Estimates, from a fitted model

For each compound: ML-estimated bulk modulus K [gigapascals]; ML-estimated volume per atom [Å³/atom]; ML-estimated Debye temperature [kelvin]; ML-estimated energy of formation [eV/atom]; ML-estimated thermal conductivity [W/(m K)]
Mo1.92Cr0.08Al2C: 178 13.34 450 -0.28 8.5
TaNbFe2PtO10: 202 11.29 454 -2.1 3.56
NaYTe2: 30.9 31.4 206 -1.5 1.98
YbIn5Co0.92As0.08: 72 22.2 214 -0.31 36.7
YbIr3: 224 16.28 218 -0.50 18.5
Nb2Ge0.4Al0.6C: 189 14.13 528 -0.60 17.9
Cr2SiNi: 176 11.61 498 -0.29 6.5
Nd4.75La0.25Zr5O17.05: 165 13.91 511 -3.8 1.82
La3ErFe3Pd3Au2: 91 20.4 177 -0.55 5.3
praseodymium niobate (PrNbO4): 132 13.57 391 -3.4 2.75
Li5CoO4: 84 9.13 623 -1.9 5.1
aluminum monosulfide (AlS) (R-3m): 34.2 21.0 336 -1.2 11.4
Zn3Ni: 114 13.17 355 -0.23 98
CrNiH: 185 8.25 562 -0.07 16.9
KFe2W9: 226 16.21 303 0.16 15.7
Sr2MgSi2Se7: 40.7 26.7 232 -1.4 0.81
La0.5Sr0.5Fe0.84Ni0.16O3: 146 11.95 451 -2.5 3.71
CCoSn2: 113 16.47 307 0.12 16.3
R-3 FeAl(BS3)2: 57 17.64 375 -0.76 3.24
EuO4Te: 107 13.60 349 -2.3 3.24
EuCoSe6Sb2: 41.8 24.7 182 -0.68 0.75
dimanganese nitride (Mn2N): 144 10.34 493 -0.38 10.5
RbRhF4: 55 15.16 296 -2.3 1.95
Ba0.04Sr0.96S: 55 27.5 315 -2.5 6.3
EuS2: 68 21.6 270 -1.8 2.52
CrScMo: 150 16.88 369 -0.02 27.3
V2CS: 198 11.52 601 -0.78 20.3
Ba3Er(PO4)3: 79 14.78 378 -3.3 1.75
Im-3m Te1.05As5.95W3: 144 18.29 317 -0.17 4.81
Tb0.3Ho1.7Ir2O7: 200 11.93 371 -2.3 3.42
W3Bi7: 64 25.7 152 0.23 2.90
Sc2FeSe4: 66 23.4 261 -1.4 2.55